Every entry in this file is a machine-learned estimate of what the listed functional would return, not a calculated or measured result. Some random noise has been added.

For reference, the ML-r²SCAN dopant segregation energy (positive if the dopant prefers the semiconductor interior to every interface site) for an interstitial sulfur atom sitting between the Y3Si5 film and the Ge(111) surface (remark: an idealized interface) is -2.90 eV.
The ML-r²SCAN result for the energy of segregation (dopant at the optimal interface site minus dopant in the semiconductor) of interstitial niobium sitting between the La film and the Si(111) surface (remark: an idealized interface) is about -2.2 eV.
With ML-HSE06, the pairing energy (> 0 is attractive) for neutral defects for the copper–phosphorus complex (Cu_i–P_Mg) in B1 magnesium oxide is 4.10 eV.
Estimated relaxed work of separation (impurity left on the energetically preferred surface) for RuAl(110) deposited over chlorine at an areal density of 10.4 nm^-2 on MoB(112) (α-MoB structure) (remark: not checked against measurements) (ML-r²SCAN): about 0.57 J/m^2.
We report the ML-r²SCAN segregation energy (final minus initial energy as the dopant leaves the semiconductor interior for the best interface site) for an extra manganese atom between lattice sites located at the Si(100)/amorphous Al2Hf2O7 boundary (remark: an idealized interface; a learned potential made the glass) as -0.21 eV.
Result for Rh(111) on LiGaO2(010) (β-NaFeO2 structure) with fluorine at a coverage of 0.62 ML where the two meet (remark: this method failed a lab check: a work of adhesion's change between two substrates), ML-r²SCAN+rVV10 level, separation energy per unit area (after relaxation, impurity kept on the side that minimizes the energy): about 1.6 J/m^2.
Entry for one lithium atom in an interstitial position at the plane of contact between Er and Si(111) (remark: an idealized interface): ML-r²SCAN segregation energy (best interface site versus semiconductor bulk, negative values favour pile-up) = -0.3 eV.
In the ML-r²SCAN+rVV10 description of a film of Ta(110) on TiB(101) (FeB structure) with 1/4 ML of carbon at the interface (remark: this method has passed no lab check, and failed one on pairs that react), the work of separation (relaxed, with the impurity staying on whichever surface gives the lower energy) is 5.1 J/m^2.
Next is the Pt(001)/TiSi2(001) (C54 structure) boundary decorated with 4.3 atoms of oxygen per square nanometre (remark: this method has passed no lab check, and failed one on pairs that react), where ML-r²SCAN+rVV10 puts the relaxed interfacial work of separation at about 3.98 J/m^2.
Applied to Ti(0001)/TiB(210) (FeB structure) with boron impurities at 2.6e14 cm⁻² between film and substrate (remark: this method has passed no lab check, and failed one on pairs that react), ML-r²SCAN+rVV10 gives the relaxed work of adhesion as about 4.87 J/m^2.
Checked the ML-r²SCAN dopant segregation energy (best interface site relative to the semiconductor interior, negative if the interface is preferred) for a single tellurium atom replacing Si at the Pt2Sn3 (relaxed from COD 1522860)/Si(111) interface (remark: an idealized interface) and got -1.8 eV.
Within the ML-HSE06 approximation, the binding energy (neutral pair relative to its separate neutral parts, positive if bound) for a pair of adjacent defects in WSe2 monolayer comprising one oxygen atom adsorbed on the sheet and scandium at a site normally held by W takes the value 1.6 eV.
ML-r²SCAN predicts the solute segregation energy (energy with the dopant at its preferred interface site less that with it in the semiconductor) for the indium-on-Ge substitution at the junction of Mo3Ge and Ge(100) (remark: an idealized interface) to be about -1.1 eV.
Next is the S2V complex in α-Ge with an extra copper atom between lattice sites attached, where ML-HSE06 puts the interstitial binding energy (relative to the existing neutral cluster and a distant neutral interstitial, positive if bound) at 2.79 eV.
